Compound & Space group & Case & Method & Result \\
\hline
ordered Cd$_{0.5}$Mg$_{0.5}$F$_{3}$ & R-3 & 300 K & ML-r2SCAN+U & lattice thermal conductivity κ$_{pure}$ of isotopically pure material 3.5 W/(m K) \\
K$_{3}$Sb$_{6}$N$_{11}$ & P4$_{1}$32 & 300 K & ML-r²SCAN & lattice thermal conductivity κ$_{pure}$ of isotopically pure material 1.75 W/(m K) \\
Li$_{2}$ThN$_{2}$ & P-3m1 & 300 K & ML-r²SCAN & lattice thermal conductivity κ$_{pure}$ of isotopically pure material 6.8 W/(m K) \\
PuV$_{4}$Ag$_{6}$Hg$_{3}$O$_{16}$ & P1 & temperature: 300 & ML-r²SCAN & Tr(κ$_{L}$)/3 of the isotopically pure material at 300 K (BTE, r2SCAN functional) 0.80 W/(m K) \\